Machine-learning estimates, not calculations

Q: What does ML-predicted HSE06 give for the Y_Hf substitutional defect adjacent to Mo substituting for Hf in monoclinic HfO2 (remark: shallow levels aren't counted)?
A: The energy of the -1/-2 transition above the valence band top is 4.82 eV.